Estimates for ideal, clean interfaces

At the surrogate r2SCAN+rVV10 level, the Ti<sub>6</sub>O(10-10) [P-31c]/Mo(110) [Im-3m] interface shows a work of separation (WoS) of 4.4 J/m².
At the surrogate r2SCAN+rVV10 level, the Pd<sub>2</sub>Si(10-10) [P-62m]/CaSO<sub>4</sub>(001) [Cmcm] interface (remark: this method failed a lab check: work of separation) shows a work of separation (WoS) of 0.41 J/m².
At the surrogate r2SCAN+rVV10 level, the KErTe<sub>2</sub>(10-14) [R-3m]/GaBO<sub>3</sub>(10-11) [R-3c] interface shows a work of separation (WoS) of 1.02 J/m².
At the surrogate r2SCAN+rVV10 level, the TaB<sub>2</sub>(0001) [P6/mmm]/Bi<sub>2</sub>In<sub>4</sub>S<sub>9</sub>(001) [P2<sub>1</sub>/m] interface (remark: this method failed a lab check: work of separation) shows a work of separation (WoS) of 2.92 J/m².
According to surrogate r2SCAN+rVV10, the NdPt<sub>2</sub>(100) [Fd-3m]/Cs<sub>2</sub>TeBr<sub>6</sub>(100) [Fm-3m] interface (remark: this method failed a lab check: work of separation) has a work of separation (WoS) of 1.07 J/m².
At the surrogate r2SCAN+rVV10 level, the ZrTe(10-10) [P-6m2]/TmMg(100) [Pm-3m] interface shows a work of separation (WoS) of 2.17 J/m².
According to surrogate r2SCAN+rVV10, the Pb(111) [Fm-3m]/Nb<sub>3</sub>Se<sub>4</sub>(11-20) [P6<sub>3</sub>/m] interface has a work of separation (WoS) of 0.68 J/m².
At the surrogate r2SCAN+rVV10 level, R-3m RbHoSe2(0001) on P-3m1 Ac2O3(0001) shows a work of separation (WoS) of 0.16 J/m².
According to surrogate r2SCAN+rVV10, the CrO<sub>2</sub>(101) [P4<sub>2</sub>/mnm]/Ti<sub>3</sub>O(0001) [P-31c] interface has a work of separation (WoS) of 5.52 J/m².
According to surrogate r2SCAN+rVV10, the AlInP<sub>2</sub>(112) [P-4m2] [zincblende (110)]/SrSnO<sub>3</sub>(001) [Pnma] interface has a work of separation (WoS) of 1.75 J/m².
At the surrogate r2SCAN+rVV10 level, the Rh<sub>2</sub>O<sub>3</sub>(100) [Pbcn]/CeO<sub>2</sub>(110) [Fm-3m] interface shows a work of separation (WoS) of 1.8 J/m².
At the surrogate r2SCAN+rVV10 level, the Ti<sub>5</sub>Si<sub>3</sub>(0001) [P6<sub>3</sub>/mcm]/ScSi(010) [Cmcm] interface shows a work of separation (WoS) of 2.51 J/m².
At the surrogate r2SCAN+rVV10 level, the Pb(001)–MoSi<sub>2</sub>(101) interface (remark: this method has passed no lab check, and failed one on pairs that react) shows an interfacial cleavage energy of 1.43 J/m².
At the surrogate r2SCAN+rVV10 level, P4/nmm NdOBr(001) on Fm-3m LiF(100) shows a work of separation (WoS) of 0.21 J/m².
At the surrogate r2SCAN+rVV10 level, the Ti<sub>5</sub>Si<sub>4</sub>(101) [P4<sub>1</sub>2<sub>1</sub>2]/Ni<sub>3</sub>C(10-14) [R-3c] interface shows a work of separation (WoS) of 4.34 J/m².
According to surrogate r2SCAN+rVV10, the Pt<sub>2</sub>Si(101) [I4/mmm]/AlTi<sub>4</sub>N<sub>3</sub>(0001) [P6<sub>3</sub>/mmc] interface has a work of separation (WoS) of 4.54 J/m².
At the surrogate r2SCAN+rVV10 level, the Ru(0001) [P6<sub>3</sub>/mmc]/LaSn<sub>3</sub>(110) [Pm-3m] interface shows a work of separation (WoS) of 3 J/m².
According to surrogate r2SCAN+rVV10, P63/mmc Dy(10-11) on Pmc21 AlInN2(010) [wurtzite (10-10)] (remark: this method failed a lab check: work of separation) has a work of separation (WoS) of 3.2 J/m².
According to surrogate r2SCAN+rVV10, the K(110) [Im-3m]/Re(10-11) [P6<sub>3</sub>/mmc] interface has a work of separation (WoS) of 1.2 J/m².
According to surrogate r2SCAN+rVV10, R-3m PtCoO2(0001) on Fm-3m Rb2S(111) (remark: this method failed a lab check: work of separation) has a work of separation (WoS) of 1.18 J/m².
According to surrogate r2SCAN+rVV10, the BaNbO<sub>3</sub>(100) [Pm-3m]/ScF<sub>3</sub>(100) [Pm-3m] interface (remark: this method failed a lab check: work of separation) has a work of separation (WoS) of 0.91 J/m².
According to surrogate r2SCAN+rVV10, the FeSn(10-10) [P6/mmm]/LaRu<sub>2</sub>(111) [Fd-3m] interface has a work of separation (WoS) of 2.57 J/m².
According to surrogate r2SCAN+rVV10, P-3m1 Nd2O2Se(0001) on Pm-3m KMgF3(100) has a work of separation (WoS) of 0.77 J/m².
At the surrogate r2SCAN+rVV10 level, I4/mcm Mo5Si3(100) on Im-3m Nb(110) shows a work of separation (WoS) of 4.79 J/m².
At the surrogate r2SCAN+rVV10 level, a Co2FeSi(111)/Rb2PtCl6(110) junction (remark: this method failed a lab check: work of separation) shows a work of separation (WoS) of 1.08 J/m².
At the surrogate r2SCAN+rVV10 level, the In(101)–Mo-terminated Mo<sub>3</sub>Si(110) interface (remark: this method has passed no lab check, and failed one on pairs that react) shows an interfacial cleavage energy of 3 J/m².
At the surrogate r2SCAN+rVV10 level, P-3m1 PdTe2(0001) on R-3m BaGeF6(11-20) (remark: this method failed a lab check: work of separation) shows a work of separation (WoS) of 0.17 J/m².
According to surrogate r2SCAN+rVV10, the TaC(100) [Fm-3m]/AuSn<sub>4</sub>(010) [Ccce] interface has a work of separation (WoS) of 1.23 J/m².
At the surrogate r2SCAN+rVV10 level, P213 FeSi(110) on Fm-3m PbS(110) shows a work of separation (WoS) of 1.57 J/m².
At the surrogate r2SCAN+rVV10 level, the Ni<sub>3</sub>Sn<sub>4</sub>(100) [C2/m]/NbAs(101) [I4<sub>1</sub>md] interface shows a work of separation (WoS) of 2.44 J/m².
According to surrogate r2SCAN+rVV10, the CaZrO<sub>3</sub>(100) [Pnma]/SrCN<sub>2</sub>(01-12) [R-3m] interface has a work of separation (WoS) of 1.32 J/m².
At the surrogate r2SCAN+rVV10 level, the ZrB<sub>12</sub>(100) [Fm-3m]/TcP<sub>3</sub>(100) [Pnma] interface (remark: this method failed a lab check: work of separation) shows a work of separation (WoS) of 2.57 J/m².